Approximate values from a learned model for materials that may not exist.

Q: What does ML-r2SCAN+rVV10 with HSE06 band edges give for Mn vacancy in Cu2MnHfS4 (Pna21) (remark: further charges may be stable)?
A: The trap level Et − Ev (0/−) is 0.35 eV.

Task: estimate the ML-r²SCAN result for O solute in Cu at 500 K.
Answer: segregation free energy at grain boundaries (ΔF_seg) -0.87 eV

Q: What does ML-r2SCAN with HSE06 band edges give for the S_Ge defect in Sc24GeTe11S24 (R3c, no. 161) (growth conditions giving the lowest defect formation energy) (remark: further charges may be stable)?
A: The formation energy for EF in the middle of the band gap is 1.51 eV.

Q: What does an ML model of the study of adsorption in HSE06 (starting from r2SCAN's structures) give for the Mn3Li3As2(100) surface (I2_13, no. 199)?
A: The Ead of S using HSE06 is -2.13 eV.

Task: estimate the ML-r²SCAN result for BiBa3KTe2 (Cc, no. 9).
Answer: effective hole mass 1.41 m₀

Task: estimate the ML-r²SCAN result for PtPdIr2Al2Ti2 (C2, no. 5).
Answer: compression modulus 215 GPa

Q: What does ML-PBEsol give for SnIrNi (P6_3/mmc, no. 194)?
A: The compression modulus is 213 GPa.

Task: estimate the ML-r2SCAN+U result for the neutral V_O defect in SnFe2Tl2Si5O16 (P1, no. 1) (in the oxygen-rich limit).
Answer: defect formation enthalpy ΔHf 3.95 eV

Q: What does ML-r2SCAN with HSE06 band edges give for the Cl_S defect in Be3Mg2TeS4O3 (Aea2, no. 41) (growth conditions giving the lowest defect formation energy) (remark: further charges may be stable)?
A: The formation energy for EF in the middle of the band gap is 1.08 eV.

Task: estimate the ML-r2SCAN+rVV10 result for aluminum(001)/molybdenum monocarbide (10−11) (remark: this method failed a lab check).
Answer: W_sep 3.31 J/m^2

Task: estimate the ML-r2SCAN+rVV10 with HSE06 band edges result for the tantalum nitride (110)–MoSi2N4 monolayer interface (remark: this method failed a lab check).
Answer: electron Schottky barrier -0.01 eV

Task: estimate the ML-r2SCAN+rVV10 result for I4/mmm K2MgH4(001) on F-43m InAs(110) (remark: this method failed a lab check).
Answer: W_sep 0.34 J/m^2

Q: What does ML-r2SCAN+rVV10 with HSE06 band edges give for Fm-3m ScN(100) on F-43m SiC(110)?
A: The valence band lineup (ScN measured from SiC) is 0.73 eV.

Q: What does ML-r2SCAN with HSE06 band edges give for AlGaN2(10-10) contacted by ruthenium diboride (remark: this method failed a lab check)?
A: The electron Schottky barrier is 1.44 eV.

Q: What does ML-r²SCAN give for the WTaGe4(001) surface (P4/mmm, no. 123)?
A: The surface energy per unit area is 1.37 J/m^2.

Q: What does ML-DD-RSH-CAM give for vanadium replacing Sc in ScOF (P4/nmm, no. 129) (remark: further charges may be stable)?
A: The trap level Et − Ev (0/−) is 4.94 eV.

Q: What does ML-DD-RSH-CAM give for antisite vanadium on the Mg sublattice in V2MgO6 (C2/m, no. 12) (remark: further charges may be stable)?
A: The trap level Et − Ev (+/0) is 3.23 eV.

Q: What does ML-r²SCAN give for Al as a dilute alloying solute in Mo?
A: The E_sol relative to the pure solute element is -0.65 eV.

Task: estimate the ML-r²SCAN result for Li4Ca3P4 (Immm).
Answer: isotopically pure average lattice thermal conductivity at 300 K (r2SCAN, BTE) 4.1 W m-1 K-1

Q: What does ML-r2SCAN+rVV10 give for R-3 CaMgC2O6(10-14) on Cmc21 Cs2Se3(010) (remark: this method failed a lab check)?
A: The W_sep is 0.39 J/m^2.

Q: What does ML-r²SCAN give for GaCu4Ni (C2/m, no. 12)?
A: The Drude plasma frequency calculated with r2SCAN is 6.91 eV.

Q: What does ML-r2SCAN+rVV10 give for the zirconium carbide (100)–MoSSe monolayer (S side down) interface?
A: The ideal work of separation (unrelaxed) is 0.64 J/m^2.

Task: estimate the ML-r²SCAN result for the (B_Y + Y_B) defect complex in Y4B3 (Pmma, no. 51) (charge: 0).
Answer: formation energy of a close antisite pair 5.31 eV

Task: estimate the ML-r2SCAN+rVV10 result for NaRaRb3Sb4 (P6_3/mmc, no. 194).
Answer: effective hole mass 1.07 m₀

Task: estimate the ML-r2SCAN with HSE06 band edges result for F-terminated diamond(100) contacted by VNi2 (remark: this method failed a lab check).
Answer: electron Schottky barrier 1.07 eV

Q: What does ML-r2SCAN+U and HSE06 give for Cr2HfO8 (Cm, no. 8)?
A: The static dielectric constant κ is 11.8.

Q: What does ML-r2SCAN+rVV10 give for BL GaTe (remark: this method failed a lab check)?
A: The work of separation W_sep is 0.232 J/m^2.

Q: What does ML-r2SCAN+rVV10 with HSE06 band edges give for the As_Se defect in Sb2Se3 (Pnma, no. 62) (growth conditions giving the lowest defect formation energy) (remark: further charges may be stable)?
A: The formation energy for EF in the middle of the band gap is 0.50 eV.

Q: What does ML-HSE06 give for the Ti_Sc defect in ScAsO8W2 (P2_1/c, no. 14) (remark: further charges may be stable)?
A: The trap level Et − Ev (+/0) is 1.82 eV.

Task: estimate the ML model of a dielectric-dependent hybrid + SOC result for the junction between SrTi0.5Hf0.5O3 and barium stannate, (001) orientation, at the in-plane lattice constant of BaSnO3 (remark: this method failed a lab check).
Answer: valence band lineup (SrHf0.5Ti0.5O3 measured from BaSnO3) 0.37 eV

Q: What does ML-r2SCAN+rVV10 give for amorphous Sn0.77Si0.23O0.8N0.8 (remark: a learned potential made the glass)?
A: The Young's modulus E is 108 GPa.

Task: estimate the ML-HSE06 result for the Fe_Li defect in FeLiF4 (I4/mcm, no. 140) (remark: further charges may be stable).
Answer: trap level Et − Ev (+/0) 4.83 eV